A fitted model's guesses for materials that may not exist (not calculations)

formula	symmetry	case	functional	median group velocity of heat-carrying phonons [km/s]
monoclinic Cs3CuMoSeS4	No. 11	for T = 300 K	ML-r2SCAN+rVV10	1.3
CuTiGe<sub>2</sub>O<sub>7</sub>	P2<sub>1</sub>2<sub>1</sub>2	T/K = 300	ML-r²SCAN	2.8
Sr<sub>4</sub>RhSbO<sub>8</sub>	Cmmm	T/K = 300	ML-r²SCAN	3.0
MgScON	Pca2<sub>1</sub>	T/K = 300	ML-r²SCAN	4.6